Machine-learning estimates, not calculations

| formula | space group | system | theory | result |
|---|---|---|---|---|
| monoclinic ZrO2 | P21/c | nearest-neighbor pair of a Se_O substitution and magnesium on the zirconium site | ML-estimated HSE06 | binding energy of the neutral pair 2.67 eV |
| argutite (GeO2) | - | lithium substituting for germanium next to a tellurium atom occupying an oxygen site | ML-predicted HSE06 | neutral binding energy 4.79 eV |
| bixbyite In2O3 | Ia-3 | lutetium atom occupying an indium site next to titanium in place of one indium atom | estimated HSE06 | binding energy (positive if they attract) (Fermi level at mid-gap) 0.07 eV |
| polar orthorhombic HfO2 | - | substitutional Be on the Hf sublattice next to Ta substituting for Hf | ML-predicted HSE06 | reaction energy gain for Be_Hf(-1) + Ta_Hf(+1) → Be_Hf–Ta_Hf(0) 0.5 eV |
| zinc-blende GaP | - | complex of oxygen in place of one phosphorus atom and a rhenium atom occupying a gallium site | ML-estimated HSE06 | neutral-state association energy 0.88 eV |
| alpha-Al2O3 | - | lithium at an aluminum site next to interstitial hydrogen | ML-predicted HSE06 | complex binding energy, Li_Al(-2) + H_i(+1) → Li_Al–H_i(-1) 1.7 eV |
| InGaZnO4 | P2/m | Si on the In site beside Lu in place of one In atom, an ordered alloy | ML-predicted HSE06 | energy released by the reaction Lu_In(+1) + Si_In(+1) → Lu_In–Si_In(+2) 0.15 eV |
| rock-salt MgO | - | Li substituting for Mg and Sb on the Mg sublattice side by side | surrogate HSE06 | binding energy (positive if they attract) (Li_Mg(-1) + Sb_Mg(+3) → Li_Mg–Sb_Mg(+2)) 1.36 eV |
| 2H-WSe2 | P63/mmc | Ta on W's site next to Zn on W's site | ML-predicted HSE06 | reaction energy gain for Ta_W(-1) + Zn_W(0) + h⁺ → Ta_W–Zn_W(0) 0.44 eV |
| HfSiO4 | I41/amd | complex of Na on the Hf site and Na on the Hf site | ML-estimated HSE06 | binding energy of the complex formed via Na_Hf(-1) + Na_Hf(-1) → Na_Hf–Na_Hf(-2) 0.79 eV |
| zinc-blende InP | - | interstitial H beside substitutional W on the In sublattice | ML-predicted HSE06 | binding energy when E_F lies at the conduction band's bottom 1.06 eV |
| 3C-SiC | F-43m | Be at a site normally held by C as a nearest neighbour of Ge at a site normally held by Si | ML-predicted HSE06 | reaction energy gain for Be_C(0) + Ge_Si(0) → Be_C–Ge_Si(0) 0.42 eV |
| CuAu-type InGaAs2 | - | V_Ga-O_i pair, an ordered alloy | ML-estimated HSE06 | reaction energy gain for v_Ga(-1) + O_i(0) + h⁺ → v_Ga–O_i(0) 0.9 eV |
| SiGe, ordered as zinc blende (the real alloy is random) | - | nearest-neighbour configuration of one Sb atom in place of a host Si atom and an interstitial Ni atom | ML-estimated HSE06 | binding energy at E_F = the conduction band's bottom 0 eV |
| β-Ga2O3 | - | complex of Cl in place of one O atom and W at a Ga site | ML-predicted HSE06 | binding energy of the pair in charge state +2 -0.58 eV |
| alpha-quartz SiO2 | - | nearest-neighbour configuration of the O_i defect and one Si atom in place of a host O atom | estimated HSE06 | energy gain upon Si_O(+2) + O_i(+1) → Si_O–O_i(+3) 5.21 eV |